Learned estimates of DFT results for materials that may not exist (not calculations)

Q: What does ML-r²SCAN+rVV10 with HSE06 band edges give for Pt(001)/orthorhombic perovskite-structured YAlO3(100)?
A: The n-type Schottky barrier is 4.04 eV.

Task: estimate the ML-r2SCAN result for a TiNb4N10(114) slab (space group P4/mmm).
Answer: work function φ 4.30 eV

Task: estimate the ML-HSE06 result for KNi2CoO6 (space group I-4m2).
Answer: predicted band gap Eg 2.75 eV

Task: estimate the ML-HSE06 on a learned potential's paths result for interstitial Sr (Sr_{i}) diffusion in Sr3In2O5S (space group C2/c) (ion charge: 2, path: the easiest).
Answer: migration energy barrier 0.46 eV

Task: estimate the ML-r²SCAN+rVV10 result for Cs3KTl4Cl16 (space group P21/c).
Answer: hole effective mass 8.3 m_e

Q: What does ML-r²SCAN+rVV10 with HSE06 band edges give for ZnS(100) (F-43m)/BiVO4(010) (C2/c)?
A: The valence band discontinuity ΔEv (positive if higher in ZnS) is 1.47 eV.

Task: estimate the ML-r²SCAN with HSE06 band edges result for substitutional F on the Te site (F_{Te}) in zinc blende beryllium telluride (remark: further charges may be stable).
Answer: transition level ε(+/0) measured from the VBM 1.81 eV

Task: estimate the ML-r²SCAN with HSE06's shift result for Sb49Se36Te15 glass (remark: a learned potential made the glass; this method failed a lab check).
Answer: predicted optical band gap (Tauc) 0.75 eV

Task: estimate the ML-r²SCAN+D3 result for amorphous Ge41As22Te30Se7 (remark: a learned potential made the glass).
Answer: energy of formation (E_form) 0.06 eV atom⁻¹

Q: What does ML-r2SCAN give for Ce(TeO3)H (space group P21/c)?
A: The average electron effective mass is 5.0 m_e.

Q: What does ML-r2SCAN give for amorphous Zn72Ga26In2 oxide (remark: a learned potential made the glass)?
A: The static k value is 12.2.

Task: estimate the ML-r²SCAN+rVV10 result for amorphous Ca44Ir35Si21 oxynitride with 14% N (remark: a learned potential made the glass).
Answer: density ρ 5.25 g cm⁻³